Estimates, from a fitted model

Columns: ML-estimated longitudinal sound velocity [km·s⁻¹]; ML-estimated Debye characteristic temperature [K]; ML-estimated isotropic shear modulus [gigapascals]; ML-estimated atomic volume Ω [Å^3]; ML-estimated bulk modulus [GPa]
Pd0.06Li0.94, 4.86 295 5.3 19.7 15.8
Ta2Fe7, 5.2 373 90 12.7 193
Cu0.66Ag0.34InTe2 (I-42d), 3.41 180 18 31 39.3
Zn3InP3, 5.0 326 38 20 69